YSi$_2$(001) [I4$_1$/amd]/CuAl$_2$(101) [I4/mcm] was studied in ML-r2SCAN+rVV10, where its work function of YSi$_2$ minus that of CuAl$_2$ equals -0.1 eV.
Ti$_2$AlN(0001) [P6$_3$/mmc]/ScGe$_2$(010) [Cmcm] was studied in ML-r2SCAN+rVV10, where its work function of Ti$_2$AlN minus that of ScGe$_2$ equals -0.6 eV.
Within ML-r2SCAN+rVV10, ZrAl$_3$(101) [I4/mmm]/TiN(100) [Fm$\bar{3}$m] is found to have a work function of ZrAl$_3$ minus that of TiN of 1.5 eV.
Pt(100) [Fm$\bar{3}$m]/Co$_2$AlSi$_2$(0001) [P$\bar{3}$m1] was studied in ML-r2SCAN+rVV10, where its work function of Pt minus that of Co$_2$AlSi$_2$ equals 0.8 eV.
ScAl$_3$(111) [Pm$\bar{3}$m]/CuSe$_2$(010) [Pnnm], fit 2 was studied in ML-r2SCAN+rVV10, where its work function of ScAl$_3$ minus that of CuSe$_2$ equals -0.9 eV.
NiS(10$\bar{1}$1) [R3m]/Nb$_3$Au(110) [Pm$\bar{3}$n], fit 4 was studied in ML-r2SCAN+rVV10, where its work function of NiS minus that of Nb$_3$Au equals 1.3 eV.
Pd$_7$Se$_4$(110) [P2$_1$2$_1$2]/ZrGe(001) [Pnma] was studied in ML-r2SCAN+rVV10, where its work function of Pd$_7$Se$_4$ minus that of ZrGe equals 1.2 eV.
Within ML-r2SCAN+rVV10, Im-3m Na(110) on Fm-3m CoSi2(111) is found to have a work function of Na minus that of CoSi$_2$ of -2.3 eV.
I4/mcm Zr2Ni(211) on Pm-3m Cu3Au(100) was studied in ML-r2SCAN+rVV10, where its work function of Zr$_2$Ni minus that of Cu$_3$Au equals -0.7 eV.
Fm-3m Pt(100) on I4/mcm Mo2B(211) was studied in ML-r2SCAN+rVV10, where its work function of Pt minus that of Mo$_2$B equals 1.1 eV.
Within ML-r2SCAN+rVV10, Ni$_3$Si(111) [Pm$\bar{3}$m]/HoAs(100) [Fm$\bar{3}$m] is found to have a work function of Ni$_3$Si minus that of HoAs of 1.1 eV.
Fm-3m Rh(111) on P-6m2 ZrTe(11-20) was studied in ML-r2SCAN+rVV10, where its work function of Rh minus that of ZrTe equals 1.6 eV.
VN(100) [Fm$\bar{3}$m]/Al(111) [Fm$\bar{3}$m] was studied in ML-r2SCAN+rVV10, where its work function of VN minus that of Al equals -0.4 eV.
Within ML-r2SCAN+rVV10, Ta$_5$N$_6$(0001) [P6$_3$/mcm]/TiSi$_2$(001) [Fddd] is found to have a work function of Ta$_5$N$_6$ minus that of TiSi$_2$ of 0.3 eV.
Pm-3m TbZn(110) on C2/m Pt3Si(10-1) was studied in ML-r2SCAN+rVV10, where its work function of TbZn minus that of Pt$_3$Si equals -1.8 eV.
Within ML-r2SCAN+rVV10, SrRuO$_3$(100) [Pnma]/TiGe$_2$(111) [Fddd] is found to have a work function of SrRuO$_3$ minus that of TiGe$_2$ of 0.3 eV.